Surrogate-model predictions

Formula & Case & Theory & Complex binding energy, As_O(+7) + Sn_Hf(0) → As_O–Sn_Hf(+7) [eV] \\
\hline
polar orthorhombic HfO2 & complex of As replacing an O atom and a Sn_Hf substitution & ML-HSE06 & 0.22 \\